formula  space group  functional  polaron effective mass mp* (holes) [m_e]
AgIn3As2Se2  P-4m2, No. 115  ML-r2SCAN+rVV10 and r2SCAN  0.48
In8Si3SnTe16  I-4  ML-r2SCAN+rVV10 and r2SCAN  0.93
Sr6ScPt3SeO13  C2/c, No. 15  ML-r²SCAN  6.9
Sr7Ag6Sn3GeSe14  P-1, No. 2  ML-r²SCAN  1.01
BaCaNb4N8  P-31m, No. 162  ML-r²SCAN  1.92
CdTiO3 (cadmium titanium oxide)  R-3, No. 148  ML-r²SCAN  4.5
Ti2N2O  P63/mmc, No. 194  ML-r²SCAN  0.63
Zn3Ni2TeSe4  Pnnm, No. 58  ML-r²SCAN  0.91